Surrogate-model predictions

orthorhombic Ni₂Si(001)/orthorhombic ZnO₂H₂(001) interface by ML-estimated r2SCAN+rVV10 (remark: this method failed a lab check: work of separation) -> work of separation 1.51 J/m^2
P42/mnm CrO2(110) on Fm-3m SnTe(110) by ML-estimated r2SCAN+rVV10 (remark: this method failed a lab check: work of separation) -> work of separation 0.98 J/m^2
Pm-3m YbPd(111) on P4/nmm HfSiS(001) by ML-estimated r2SCAN+rVV10 -> work of separation 1.55 J/m^2
I4/mmm Ba2ZnN2(101) on P42/mmc PtS(100) by ML-estimated r2SCAN+rVV10 -> work of separation 1.78 J/m^2
cubic HoMg(110)/cubic LuRh₂(110) interface by ML-estimated r2SCAN+rVV10 -> work of separation 3.51 J/m^2
hexagonal YCu₅(10-10)/orthorhombic ScGe₂(010) interface by ML-estimated r2SCAN+rVV10 -> work of separation 2.96 J/m^2
cubic TmIn₃(110)/tetragonal CuGaSe₂(110) interface by ML-estimated r2SCAN+rVV10 (remark: this method failed a lab check: work of separation) -> work of separation 1.25 J/m^2
F-43m BN(110) on Pnnm RuSb2(110) by ML-estimated r2SCAN+rVV10 -> work of separation 0.55 J/m^2
R-3m B(10-11) on P63mc CdSe(0001)A by ML-estimated r2SCAN+rVV10 -> work of separation 1.68 J/m^2
hexagonal AlB₂(0001)/TaN(10-11) (P-62m) interface by ML-estimated r2SCAN+rVV10 -> work of separation 2.88 J/m^2
I-42m Cu2ZnGeS4(001) on Pnma Sn2S3(001) by ML-estimated r2SCAN+rVV10 -> work of separation 0.43 J/m^2
P63/mmc Ta3AlC2(0001) on R-3m Sr3V2O8(0001) by ML-estimated r2SCAN+rVV10 (remark: this method failed a lab check: work of separation) -> work of separation 0.94 J/m^2
Ce(111) in contact with S-terminated Ti₂SC(0001) by ML-estimated r2SCAN+rVV10 (remark: this method has passed no lab check, and failed one on pairs that react) -> work of separation 2.89 J/m^2
I4/mcm Mo5Ge3(110) on P4/mmm TlAlF4(001) by ML-estimated r2SCAN+rVV10 (remark: this method failed a lab check: work of separation) -> work of separation 0.46 J/m^2
cubic Co₂FeSi(110)/orthorhombic CaAg(001) interface by ML-estimated r2SCAN+rVV10 -> work of separation 2.36 J/m^2
tetragonal Ta₄N₅(100)/cubic BaSnO₃(100) interface by ML-estimated r2SCAN+rVV10 (remark: this method failed a lab check: work of separation) -> work of separation 2.81 J/m^2
tetragonal FePt(101)/hexagonal MoP(10-10) interface by ML-estimated r2SCAN+rVV10 -> work of separation 3.37 J/m^2
R-3m Sb(0001) on Pm-3m PrB6(111) by ML-estimated r2SCAN+rVV10 -> work of separation 0.54 J/m^2
P4/mmm CuAu(110) on P21/m ZrSe3(001) by ML-estimated r2SCAN+rVV10 (remark: this method failed a lab check: work of separation) -> work of separation 0.97 J/m^2
monoclinic NbAs₂(20-1)/cubic MgAg(100) interface by ML-estimated r2SCAN+rVV10 -> work of separation 2.21 J/m^2
orthorhombic GeSe(100)/orthorhombic BaZnOS(011) interface by ML-estimated r2SCAN+rVV10 -> work of separation 0.59 J/m^2
hexagonal HfB₂(10-11)/cubic LaZn(111) interface by ML-estimated r2SCAN+rVV10 -> work of separation 2.95 J/m^2
tetragonal Ta₂Ni(101)/orthorhombic InI(010) interface by ML-estimated r2SCAN+rVV10 (remark: this method failed a lab check: work of separation) -> work of separation 2.25 J/m^2
cubic Pt(110)/orthorhombic NdGaO₃(001) interface by ML-estimated r2SCAN+rVV10 (remark: this method failed a lab check: work of separation) -> work of separation 2.12 J/m^2
P4/nmm ZrSiS(001) on P63/mmc Ti(0001) by ML-estimated r2SCAN+rVV10 -> work of separation 2.98 J/m^2
cubic Pt(111)/tetragonal CrO₂(100) interface by ML-estimated r2SCAN+rVV10 -> work of separation 1.48 J/m^2
Fm-3m TaC(100) on P6/mmm HfB2(10-11) by ML-estimated r2SCAN+rVV10 -> work of separation 2.71 J/m^2
P4132 Mo3Al2C(110) on F-43m BAs(110) by ML-estimated r2SCAN+rVV10 (remark: this method failed a lab check: work of separation) -> work of separation 2.41 J/m^2
monoclinic TaSb₂(001)/tetragonal Pt₂Si(101) interface by ML-estimated r2SCAN+rVV10 -> work of separation 3.02 J/m^2
cubic ScPt₃(111)/rhombohedral CaSnO₃(0001) interface by ML-estimated r2SCAN+rVV10 (remark: this method failed a lab check: work of separation) -> work of separation 1.45 J/m^2
orthorhombic BaAg₂(011)/tetragonal FeGa₃(001) interface by ML-estimated r2SCAN+rVV10 (remark: this method failed a lab check: work of separation) -> work of separation 1.58 J/m^2
I4/mmm K2MgH4(001) on Pnma Sb2S3(101) by ML-estimated r2SCAN+rVV10 -> work of separation 0.26 J/m^2